Machine-learning estimates, not calculations

formula & space group & case & theory & remark & result \\
\hline
2H-moly disulfide & - & Ti$_{Mo}$-Mn$_{i}$ pair & estimated HSE06 hybrid DFT & shallow levels aren't counted & charge-state transition level (1+/0) referenced to the VBM 0.06 eV \\
Cu2O & Pn-3m & S on O's site next to Sr on Cu's site & ML-estimated HSE06 hybrid DFT & - & pairing energy for S$_{O}^{×}$ + Sr$_{Cu}$′ ⇌ (S$_{O}$-Sr$_{Cu}$)′ (positive means attraction) 0.05 eV \\
wurtzite zinc monoxide & P6$_{3}$mc, no. 186 & Fe$_{Zn}$-S$_{O}$ pair & ML-HSE06 hybrid DFT & shallow levels aren't counted & charge-state transition level (1+/0) referenced to the VBM 1.81 eV \\
zincblende indium monophosphide & - & B$_{In}$-F$_{P}$ pair & ML-estimated HSE06 hybrid DFT & - & pairing energy for B$_{In}^{×}$ + F$_{P}^{••}$ ⇌ (B$_{In}$-F$_{P}$)$^{••}$ (positive means attraction) 0.69 eV \\
bixbyite diindium trioxide & Ia$\bar{3}$, no. 206 & Ge$_{In}$-Fe$_{i}$ pair & estimated HSE06 hybrid DFT & shallow levels aren't counted & charge-state transition level (3+/2+) under the CBM 0.96 eV \\
tetragonal SrTiO3 & I4/mcm & Mo on Sr's site next to Y on Sr's site & ML-predicted HSE06 hybrid DFT & - & pairing energy for neutral defects (positive means attraction) 0.07 eV \\
carbon (C) & Fd$\bar{3}$m, no. 227 & In$_{C}$-C$_{i}$ pair & ML-predicted HSE06 hybrid DFT & shallow levels aren't counted & charge-state transition level (2+/1+) referenced to the VBM 0.72 eV \\
α-quartz SiO2 & P3221 & Al on Si's site next to interstitial O & ML-predicted HSE06 hybrid DFT & shallow levels aren't counted & charge-state transition level (1−/3−) referenced to the VBM 5.19 eV \\
elemental silicon-I & - & N$_{Si}$-Si$_{i}$ pair & ML-HSE06 hybrid DFT & - & pairing energy for neutral defects (positive means attraction) 3.06 eV \\
sapphire (aluminum(III) oxide) & - & Fe$_{Al}$-Mn$_{i}$ pair & ML-HSE06 hybrid DFT & - & pairing energy for neutral defects (positive means attraction) 2.68 eV \\
ordered Hf$_{0.5}$Zr$_{0.5}$O$_{2}$ & Pc, no. 7 & Re$_{Zr}$-Si$_{Hf}$ pair, alloy with ordered site occupancy & ML-HSE06 hybrid DFT & shallow levels aren't counted & charge-state transition level (3+/2+) referenced to the VBM 2.7 eV \\
rutile TiO2 & P42/mnm & vacancy of O next to interstitial Cu & ML-predicted HSE06 hybrid DFT & - & pairing energy for V$_{O}^{×}$ + Cu$_{i}^{•}$ ⇌ (V$_{O}$-Cu$_{i}$)$^{•}$ (positive means attraction) 0.81 eV \\
o-hafnium(IV) oxide & Pca2$_{1}$, no. 29 & V$_{O}$-Fe$_{i}$ pair & estimated HSE06 hybrid DFT & - & pairing energy for V$_{O}$′ + Fe$_{i}$′ ⇌ (V$_{O}$-Fe$_{i}$)′′ (positive means attraction) 1.33 eV \\
monoclinic zirconium(IV) oxide & - & N$_{O}$-Sn$_{Zr}$ pair & ML-estimated HSE06 hybrid DFT & shallow levels aren't counted & charge-state transition level (4+/3+) referenced to the VBM 1.24 eV \\
2H-WS2 & P63/mmc & Hf on W's site next to Mo on W's site & ML-predicted HSE06 hybrid DFT & - & pairing energy for Hf$_{W}^{×}$ + Mo$_{W}^{×}$ ⇌ (Hf$_{W}$-Mo$_{W}$)$^{×}$ (positive means attraction) -0.1 eV \\
zinc-blende SiGe & F-43m & interstitial Fe next to interstitial O, an ordered alloy & surrogate HSE06 hybrid DFT & shallow levels aren't counted & charge-state transition level (1+/0) referenced to the VBM 0.52 eV \\